Estimates from a network trained on simulations.

When Ba-doped Rh at 400 K is calculated with ML-DFT (r2SCAN), the grain boundary segregation free energy is -2.18 eV.
When Hg-doped Ni at 600 K is calculated with ML-DFT (r2SCAN), the grain boundary segregation free energy is -0.80 eV.
When Cl-doped Al at 800 K is calculated with ML-DFT (r2SCAN), the grain boundary segregation free energy is -1.39 eV.
When Sb in Ag at 750 K is calculated with ML-DFT (r2SCAN), the grain boundary segregation free energy is -0.15 eV.
We ran ML-DFT (r2SCAN) on Bi in Ta at 750 K and found that its grain boundary segregation free energy is -0.71 eV.
We ran ML-DFT (r2SCAN) on I-doped Ta at 550 K and found that its grain boundary segregation free energy is -1.25 eV.
When La in Ta at 850 K is calculated with ML-DFT (r2SCAN), the grain boundary segregation free energy is -1.31 eV.
When As-doped Al at 700 K is calculated with ML-DFT (r2SCAN), the grain boundary segregation free energy is -0.47 eV.
When Y-doped Mo at 600 K is calculated with ML-DFT (r2SCAN), the grain boundary segregation free energy is -1.44 eV.
When Ti in Ta at 500 K is calculated with ML-DFT (r2SCAN), the grain boundary segregation free energy is -0.41 eV.
When Mn-doped Mo at 650 K is calculated with ML-DFT (r2SCAN), the grain boundary segregation free energy is -0.39 eV.
We ran ML-DFT (r2SCAN) on Sb-doped Ni at 800 K and found that its grain boundary segregation free energy is -0.72 eV.